Task: estimate the ML-r2SCAN result for melt-quenched amorphous silicon germanium boron zirconium oxide (Ge/(Si+Ge+B+Zr) = 0.29, B/(Si+Ge+B+Zr) = 0.27, Zr/(Si+Ge+B+Zr) = 0.12) (remark: a learned potential made the glass).
Answer: static relative permittivity εr 5.43